Calculated results with some random noise added

Compound & Symmetry & System & Functional & Complex binding energy (energy cost of separating the pair) for $\mathrm{Nb_{Hf}}^{+}$ + $\mathrm{Sc_{Hf}}^{0}$ → ($\mathrm{Nb_{Hf}}$-$\mathrm{Sc_{Hf}}$)$^{+}$ [eV] \\
\hline
monoclinic hafnium dioxide & P2$_{1}$/c, monoclinic & Nb incorporated on the Hf sublattice complexed with Sc incorporated on the Hf sublattice & approximate hybrid DFT (HSE06) & -0.09 \\